Machine-learning estimates for materials that may not exist:

With ML-r2SCAN, quasi-harmonic to first order, we obtain for tetragonal HfTa2B2 [P4/mbm] an αV/3 at 300 K (r2SCAN) of 5.5 10⁻⁶/K. With ML-r2SCAN, we obtain for FeSc17Ir6O36 [P1] a formation energy from the elements of -2.97 eV per atom. With ML-r2SCAN, we obtain for tetragonal LaCu2Si2 [I4/mmm] a predicted electronic band gap of 0.00 eV. Calculations on orthorhombic Mn3CuSb3Se8(110) surface [Pbca] with ML-r2SCAN+rVV10 yield an E_surf of 0.52 J m⁻². With ML-HSE06, we obtain for Os2GeSi2 [Pbcn] a predicted electronic band gap of 1.38 eV. Calculations on the Rh (001)/Ti-terminated Mn5Si3-structured Ti5Si3 (10−11) interface with ML-r2SCAN+rVV10 (remark: this method failed a lab check) yield a work of separation of 5.51 J m⁻². Calculations on the TiN (100)/Ca2HfO4 (001) [I4/mmm] interface with ML-r2SCAN+rVV10 with HSE06 band edges (remark: this method failed a lab check) yield an electron injection barrier of 0.95 eV. With ML-r2SCAN, we obtain for Dy3GaO6 [Cmc21] an electron band mass of 0.46 mₑ. With ML-r2SCAN, we obtain for tetragonal SrCuSeF [P4/nmm] a bulk modulus of 65 GPa. Calculations on the (101) surface of Y5PbClO8 [P21/m] with ML-r2SCAN yield an E_surf of 0.73 J m⁻². Calculations on rhombohedral Zr8GaSiNi3Pd3 [R-3m] with ML-PBEsol yield a room-temperature resistivity of 167 μΩ cm. Calculations on tetragonal YCo2Si2Rh2 [P4/mcc] with ML-PBEsol yield a room-temperature resistivity of 23.3 μΩ cm. Calculations on cubic CeMoF6 [Fm-3m] with ML-r2SCAN+U yield a predicted electronic band gap of 1.58 eV. With ML-r2SCAN, we obtain for monoclinic MnFe3C4 [C2] (remark: without LO-TO splitting) a highest Γ-point phonon frequency of 860 1/cm. With ML-r2SCAN, we obtain for the (01-12) surface of LaB3O6 [R-3c] an ionization potential of 6.94 eV. Calculations on the Ge_Si–Si_Ge double antisite in triclinic ordered NiGe0.125Si0.875 [P-1] (charge: 0) with ML-r2SCAN yield a site-exchange energy for two neighboring atoms of -0.02 eV. With ML-r2SCAN+rVV10 with HSE06 band edges, we obtain for an indium monovacancy in orthorhombic Ca5In2Sb6 [Pbam] (remark: further charges may be stable) a (0/+) defect level above the top of the valence band of 0.22 eV. Calculations on orthorhombic LiZrSbS4 [Imma] with ML-r2SCAN yield a mean κ_lat at 300 K with no phonon–isotope scattering (r2SCAN phonon BTE) of 2.05 W/(m K). With ML-r2SCAN+rVV10, we obtain for Fddd BaAu2P4(001) on P21/c SrBiO3(010) (remark: this method failed a lab check) a work of separation of 1.73 J m⁻². Calculations on Pr7Pt3 [P63mc] with ML-r2SCAN yield a room-temperature resistivity of 282 μΩ cm. With ML-r2SCAN+rVV10, we obtain for Ia-3 La2O3(110) on Immm CsS(011) (remark: this method failed a lab check) a work of separation of 0.53 J m⁻². With ML-r2SCAN, we obtain for ZrO2 with an In3Zr metal gate (remark: a learned potential made the glass) a W_sep (unrelaxed) of 1.03 J m⁻². Calculations on tetragonal Y2CrPtC [P4/mmm] with ML-HSE06 yield a predicted electronic band gap of 0.00 eV. With ML-r2SCAN+rVV10, we obtain for hexagonal Ba3(NdO3)P(10-12) surface [P63/mmc] (remark: 4f levels left out) an ionization potential of 1.88 eV. Calculations on monoclinic KNaHgSe2 [P2/c] with ML-r2SCAN yield a mean κ_lat at 300 K with no phonon–isotope scattering (r2SCAN phonon BTE) of 0.67 W/(m K). Calculations on trigonal Mg2ZnTe2O [P31c] with ML-HSE06 yield a high-frequency dielectric constant of 5.51. Calculations on HfSiO4 with a Pb metal gate with ML-r2SCAN (remark: a learned potential made the glass; this method failed a lab check) yield an effective metal work function of 4.23 eV. Calculations on a-Zr0.71B0.16Ge0.13O0.787N0.756 with ML-r2SCAN+rVV10 (remark: a learned potential made the glass) yield an E_form of -2.30 eV per atom. Calculations on monoclinic GaPO4 [C2/m] with ML-r2SCANh yield a static k value of 8.3. With ML-HSE06, we obtain for La2S3 [Pbca] a high-frequency dielectric constant of 6.40. Calculations on amorphous 76.3HfO2-7.5Ta2O5-11.8ZrO2-4.3PbO (mol%) with ML-r2SCAN+rVV10 (remark: a learned potential made the glass) yield a Young's modulus E of 136 GPa. With ML-r2SCAN, we obtain for Ti2O(TaO4)2 [P21] (at 300 K) a lattice thermal conductivity without isotope scattering of 4.2 W/(m K).